Machine-learning estimates, not calculations

compound; functional; remark; result
P42/ncm AuI(001) on P42/mnm Bi2MgO6(100); surrogate r2SCAN+rVV10; -; interface separation energy 0.31 J m-2
CuAu(101) on O-ended PtCoO2(01−11) (delafossite structure); surrogate r2SCAN+rVV10; this method has passed no lab check, and failed one on pairs that react; work of interfacial separation per unit area 1.8 J m-2
Pm-3m Ti3AlC(111) on a P4/nmm BaZrN2(001) substrate; surrogate r2SCAN+rVV10; this method failed a lab check: work of separation; interface separation energy 1.2 J m-2
I4/mmm VNi3(101) on a Fm-3m NaCl(100) substrate; surrogate r2SCAN+rVV10; this method failed a lab check: work of separation; interface separation energy 0.98 J m-2
Cmcm NiB(111) on R-3m PtCoO2(0001); surrogate r2SCAN+rVV10; -; interface separation energy 5.44 J m-2
Pm-3m ScRh3(100) on a Fm-3m NbC(100) substrate; surrogate r2SCAN+rVV10; -; interface separation energy 3.61 J m-2
Fm-3m Au(110) on a P63/mmc BaAgSb(10-10) substrate; surrogate r2SCAN+rVV10; this method failed a lab check: work of separation; interface separation energy 1.61 J m-2
I41md TaP(001) on I-42d SiO2(001); surrogate r2SCAN+rVV10; this method failed a lab check: work of separation; interface separation energy 3.19 J m-2